Surrogate-model predictions

* diamond (C), silver-nickel pair (Ag_C–Ni_i): ML-estimated HSE (remark: shallow levels aren't counted) double acceptor level (-1/-2) above E_v 3.84 eV
* GaN, calcium-hafnium pair (Ca_Ga–Hf_Ga): ML-predicted HSE (remark: shallow levels aren't counted) donor level (+1/0) above E_v 0.15 eV
* cubic BN, arsenic-copper pair (As_N–Cu_i): surrogate HSE (remark: shallow levels aren't counted) double donor level (+2/+1) above E_v 1.31 eV
* Ge, gallium-chromium pair (Ga_Ge–Cr_i): surrogate HSE (remark: shallow levels aren't counted) donor level (+1/0) above E_v 0.41 eV
* monoclinic HfO2 [P21/c], Ca on Hf's site next to interstitial Na: ML-predicted HSE (remark: shallow levels aren't counted) transition level (+1/-1) above E_v 0.96 eV
* HfSiO4 [I4_1/amd, No. 141], carbon-nickel pair (C_Si–Ni_i): surrogate HSE (remark: shallow levels aren't counted) donor level (+1/0) above E_v 3.58 eV
* C-type Y2O3, cadmium-magnesium pair (Cd_Y–Mg_Y): ML-predicted HSE (remark: shallow levels aren't counted) double acceptor level (-1/-2) above E_v 1.45 eV
* zincblende SiGe, gold-oxygen pair (Au_Si–O_i), compositionally ordered alloy: estimated HSE (remark: shallow levels aren't counted) double acceptor level (-1/-2) above E_v 0.99 eV
* HfZrO4 [Pc], La on Hf's site next to Na on Hf's site, an ordered alloy: ML-estimated HSE (remark: shallow levels aren't counted) transition level (-2/-4) above E_v 1.83 eV
* cubic Sc2O3, lanthanum-tungsten pair (La_Sc–W_Sc): ML-estimated HSE (remark: shallow levels aren't counted) double acceptor level (-1/-2) above E_v 5.33 eV
* alpha-Al2O3 [R-3c], Sr on Al's site next to interstitial Ni: ML-predicted HSE (remark: shallow levels aren't counted) triple donor level (+3/+2) above E_v 0.43 eV
* 2H-MoS2 [P63/mmc], Se on S's site next to Si on S's site: surrogate HSE (remark: shallow levels aren't counted) double acceptor level (-1/-2) above E_v 1.29 eV
* α-quartz SiO2, niobium-copper pair (Nb_Si–Cu_i): estimated HSE (remark: shallow levels aren't counted) double donor level (+2/+1) above E_v 3.23 eV
* hexagonal La2O3, potassium-tin pair (K_La–Sn_La): ML-estimated HSE (remark: shallow levels aren't counted) transition level (-3/-5) above E_v 5.13 eV
* ZrSiO4 [I4_1/amd, No. 141], indium-tin pair (In_Si–Sn_Zr): surrogate HSE (remark: shallow levels aren't counted) transition level (-1/-3) above E_v 5.33 eV
* rutile (TiO2), complex of zinc replacing titanium and an interstitial vanadium atom: surrogate HSE (remark: shallow levels aren't counted) transition level (+3/+1) above E_v 0.49 eV
* beta-Ga2O3, copper-lithium pair (Cu_i–Li_i): ML-HSE (remark: shallow levels aren't counted) transition level (+2/0) above E_v 3.66 eV
* AlN, oxygen-yttrium pair (O_N–Y_Al): ML-predicted HSE (remark: shallow levels aren't counted) donor level (+1/0) above E_v 4.93 eV
* InGaZnO4 [P2/m], B on Zn's site next to interstitial Mn, an ordered alloy: ML-predicted HSE (remark: shallow levels aren't counted) transition level (+4/+3) above E_v 0.81 eV
* Si, silver-gallium pair (Ag_Si–Ga_Si): ML-predicted HSE (remark: shallow levels aren't counted) acceptor level (0/-1) above E_v 0.66 eV
* rutile SnO2 [P4_2/mnm, No. 136], iron-vacancy pair (Fe_Sn–V_Sn): surrogate HSE (remark: shallow levels aren't counted) transition level (-1/-3) above E_v 2.28 eV
* bixbyite In2O3 [Ia-3, No. 206], nitrogen-beryllium pair (N_O–Be_i): surrogate HSE (remark: shallow levels aren't counted) transition level (+5/+4) above E_v 0.67 eV
* ZnO, carbon-carbon pair (C_O–C_O): ML-estimated HSE (remark: shallow levels aren't counted) double donor level (+2/+1) above E_v 1.41 eV
* 2H-WS2 [P63/mmc], Li on W's site next to interstitial Fe: ML-predicted HSE (remark: shallow levels aren't counted) donor level (+1/0) above E_v 0.18 eV